# Learned estimates of DFT results for possibly hypothetical materials

[ML-DFT-r2SCAN] ZnMo₂SbO₈ (space group P-1): low-frequency dielectric constant = 26.7